ML-r²SCAN gives an YB2 contact to GaP(110) an interfacial energy of 0.43 J/m2.

ML-r²SCAN gives a Pd5B2 contact to Si(001), with interfacial N an interfacial energy of -0.04 J/m2.

ML-r²SCAN gives a VIr contact to GaSb(001) an interfacial energy of 1.09 J/m2.

ML-r²SCAN gives a TiB2 contact to AlGaN2(0001) an interfacial energy of 0.79 J/m2.

ML-r²SCAN predicts that an YIn3 contact to 4H-SiC(0001) has an interfacial energy of 1.42 J/m2.

ML-r²SCAN predicts that Ta5Si3 on InGaAs2(110) has an interfacial energy of 1.39 J/m2.

ML-r²SCAN gives a PtBi contact to 4H-SiC(000-1) an interfacial energy of 0.80 J/m2.

ML-r²SCAN predicts that a HfC contact to AlGaAs2(110) has an interfacial energy of 0.87 J/m2.